Estimates for ideal, clean interfaces

We ran ML-r2SCAN+rVV10 on WSi2(001) (molybdenum disilicide structure) covered by Ca(001) (remark: this method has passed no lab check, and failed one on pairs that react) and found that its work of separation is 2.63 J/m².

We ran ML-r2SCAN+rVV10 on MAX-phase Ti2GaN(10-10) on orthorhombic Nb3B4(001) and found that its work of separation is 3.6 J/m².

We ran ML-r2SCAN+rVV10 on TaB(111) (CrB structure) covered by Sn(100) (remark: this method has passed no lab check, and failed one on pairs that react) and found that its work of separation is 2.31 J/m².

We ran ML-r2SCAN+rVV10 on orthorhombic Co2Si(001) on cubic CoAl(110) and found that its work of separation is 3.66 J/m².

We ran ML-r2SCAN+rVV10 on Ibam Ba2ZnSb2(010) on R-3m BaTiF6(10-10) and found that its work of separation is 0.43 J/m².

When cubic LaPb3(110) on TiSi2(021) [Cmcm] is calculated with ML-r2SCAN+rVV10, the work of separation is 1.69 J/m².

When orthorhombic CsPbBr3(010) on orthorhombic SrZrO3(010) is calculated with ML-r2SCAN+rVV10, the work of separation is 0.97 J/m².

When hexagonal NiSb(10-10) on cubic HoTl(110) is calculated with ML-r2SCAN+rVV10, the work of separation is 2.15 J/m².

When tetragonal Zr3GeO8(103) on M-LiTa3O8(010) is calculated with ML-r2SCAN+rVV10, the work of separation is 1.61 J/m².

We ran ML-r2SCAN+rVV10 on Im-3m Fe(110) on Fm-3m PaN(100) and found that its work of separation is 3.98 J/m².

When Al(111) on Y2SiO5(−111) (X2 oxyorthosilicate structure) is calculated with ML-r2SCAN+rVV10 (remark: this method failed a lab check: a work of adhesion's change between two substrates), the work of separation is 1.15 J/m².

When δ-NbN(100) on cubic LuMg(110) is calculated with ML-r2SCAN+rVV10, the work of separation is 2.79 J/m².

When tetragonal TaAs(101) on tetragonal Zr2Ni(101) is calculated with ML-r2SCAN+rVV10, the work of separation is 3.31 J/m².

When cubic BaMoO3(100) on tetragonal CdSnP2(100) is calculated with ML-r2SCAN+rVV10 (remark: this method failed a lab check: work of separation), the work of separation is 1.23 J/m².

When P63/mmc Ti3Al(0001) on P63/mmc Re(0001) is calculated with ML-r2SCAN+rVV10, the work of separation is 5.24 J/m².

When rhombohedral RbTmS2(10-14) on monoclinic ZnV2O6(201) is calculated with ML-r2SCAN+rVV10, the work of separation is 0.89 J/m².

We ran ML-r2SCAN+rVV10 on tetragonal PdHg(101) on monoclinic TiO(20-1) and found that its work of separation is 2.16 J/m².

We ran ML-r2SCAN+rVV10 on TiSi2(111) [Fddd] on tetragonal Na2HgO2(001) (remark: this method failed a lab check: work of separation) and found that its work of separation is 0.83 J/m².

When cubic Si(111) on orthorhombic Sr2PdO3(101) is calculated with ML-r2SCAN+rVV10, the work of separation is 0.93 J/m².

When orthorhombic CrB(010) on CaCu5-type YCo5(10-10) is calculated with ML-r2SCAN+rVV10, the work of separation is 4.68 J/m².

We ran ML-r2SCAN+rVV10 on FeB-type ZrGe(001) on hexagonal Be(10-10) and found that its work of separation is 2.53 J/m².

We ran ML-r2SCAN+rVV10 on fluorite CaF2(111) on rhombohedral MgPSe3(0001) and found that its work of separation is 0.32 J/m².

We ran ML-r2SCAN+rVV10 on cubic HfW2(100) on orthorhombic Sc2S3(001) (remark: this method failed a lab check: work of separation) and found that its work of separation is 2.31 J/m².

When cubic YPd3(110) on orthorhombic PdS2(001) is calculated with ML-r2SCAN+rVV10 (remark: this method failed a lab check: work of separation), the work of separation is 1.52 J/m².